| Formula | Theory | Shortest interatomic distance across the interface [Å] |
|---|---|---|
| hexagonal GaN(10-10) grown on tetragonal HfO2(100), coincidence cell 2 | ML-r2SCAN+rVV10 | 1.89 |
| Bi2O3(010) grown on TiB(001) | ML-r2SCAN+rVV10 | 1.73 |